Learned estimates of DFT results for materials that may not exist (not first-principles results):

When glassy tungsten-boron (19 at.% W and 81 at.% B) is calculated with ML-r2SCAN meta-GGA (remark: a learned potential made the glass), the density ρ is 8.96 g/cm3. We ran ML-r2SCAN+rVV10 on the trigonal KLiThBr6 (0001) surface in #163 and found that its ionization energy is 6.85 eV. When orthorhombic Y3AsSe6 in #36 is calculated with ML-r2SCAN+rVV10, the electron band mass is 0.81 m_0. When a CaF2(110)/BaSnO3(100) stack, coincidence cell 4 is calculated with ML-r2SCAN+rVV10 with HSE06 band edges, the VBM of CaF2 relative to BaSnO3 is -2.74 eV. We ran ML-r2SCAN+rVV10 with HSE06 band edges on S on Se's site in HfSe3 in P21/m (in the growth that favours it most) (remark: further charges may be stable) and found that its defect formation energy with E_F halfway between the VBM and CBM is 0.06 eV. We ran ML-r2SCAN meta-GGA on orthorhombic FeNi4GeAsPd8 in #65 (remark: without LO-TO splitting) and found that its highest optical phonon frequency at Γ is 265 1/cm. When a vacant Se site (VSe) in tetragonal Al4C2SeO in #82 is calculated with ML-r2SCAN with HSE06 band edges (remark: further charges may be stable), the (0/+1) CTL above the VBM is 1.71 eV. We ran an ML model of a dielectric-dependent hybrid with spin–orbit coupling on the BaZr0.25Ti0.75O3/PbTiO3 interface, coherently strained to (001)-oriented LaScO3 (remark: this method failed a lab check) and found that its VBM of BaZr0.25Ti0.75O3 relative to PbTiO3 is -1.04 eV. When monoclinic Er3CoNi in #12 is calculated with ML-r2SCAN meta-GGA, the shear modulus μ is 23.3 GPa. We ran ML-r2SCAN+rVV10 on VBr3 in Fddd and found that its effective mass (holes) is 5.2 m_0. We ran ML-HSE06 hybrid DFT on antisite Te on the K sublattice (TeK) in trigonal KNbTe2 in #157 (remark: further charges may be stable) and found that its (0/+1) CTL above the VBM is 0.52 eV. When Fm-3m Au(111) on Fm-3m ScB12(100) is calculated with ML-r2SCAN+rVV10 (remark: this method failed a lab check), the work of separation is 2.56 J m-2. When vacancy-mediated Ge self-diffusion in tetragonal UMn2Ge2 in #107 (path: the easiest) is calculated with ML-r2SCAN on a learned potential's paths, the activation energy for migration is 0.75 eV. When 1L WSSe (S side down) contacted by Mg(10-10) is calculated with ML-r2SCAN+rVV10, the unrelaxed work of adhesion is 0.56 J m-2. When Bi4Se3S3 in Pa-3 is calculated with ML-r2SCAN+rVV10 (remark: without LO-TO splitting), the highest optical phonon frequency at Γ is 263 1/cm. When monoclinic Lu2(SO3)3 in #5 is calculated with ML-r2SCAN meta-GGA, the shear modulus μ is 23.5 GPa. We ran ML-r2SCAN+rVV10 on C7H3O2P2Cl in P-1 and found that its effective mass (holes) is 5.5 m_0. When a N dopant on an O site (NO) in monoclinic palladium selenite in #12 is calculated with ML-r2SCAN+rVV10 with HSE06 band edges (remark: further charges may be stable), the (−1/0) CTL above the VBM is 1.76 eV. When IrO2 on top of AlN(10-10) is calculated with ML-r2SCAN meta-GGA, the γ_int is -1.46 J m-2. We ran ML-r2SCAN meta-GGA on the trigonal germanium carbide (0001) surface in #164 and found that its γ_surf is 0.93 J m-2. We ran ML-r2SCAN with hybrid band edges on the a-Mg0.6Hf0.4O0.85N0.37/GaN heterojunction (remark: a learned potential made the glass; this method failed a lab check) and found that its CBM of Mg0.6Hf0.4O0.85N0.37 relative to GaN is 0.96 eV. When monoclinic K2BaFeV2Se8 in #12 is calculated with ML-HSE06 hybrid DFT, the predicted band gap E_g is 1.23 eV. We ran ML-r2SCAN with HSE06's shift on glassy Nb15.9Ti12.2B3.1O68.8 (remark: a learned potential made the glass; this method failed a lab check) and found that its predicted optical gap E_opt from Tauc extrapolation is 4.11 eV. We ran ML-HSE06 hybrid DFT on orthorhombic PbSn3O4F6 in #46 and found that its predicted band gap E_g is 3.95 eV. We ran ML-r2SCAN+rVV10 on glassy Al24.4Si17.7O30.1N27.8 (remark: a learned potential made the glass) and found that its formation energy is -2.14 eV per atom. We ran an ML model of the study of adsorption in HSE06+D4 (starting from r2SCAN+rVV10's structures) on the orthorhombic La3InSe6 (110) surface in #36 and found that its ΔE_O* (HSE06+D4) is 0.80 eV. We ran ML-r2SCAN meta-GGA on the orthorhombic Y2Pd3Ge5 (011) surface in #72 and found that its work function φ is 4.23 eV. We ran ML-r2SCAN meta-GGA on trigonal Ga5CrO6 in #164 and found that its formation energy per atom is -1.72 eV per atom. When trigonal Pd3Au8In in #156 is calculated with ML-DFT (PBEsol), the electrical resistivity at 300 K is 9.2 μΩ-cm. We ran ML-r2SCAN+rVV10 on the triclinic LiCa2IBr2ClF (001) surface in #2 and found that its ionization energy is 7.35 eV. When monoclinic TlDy6S4 in #12 is calculated with ML-r2SCAN meta-GGA, the electrical resistivity at 300 K is 70 μΩ-cm. When cubic Sc2CuAl in #225 is calculated with ML-HSE06 hybrid DFT, the predicted band gap E_g is 0.00 eV.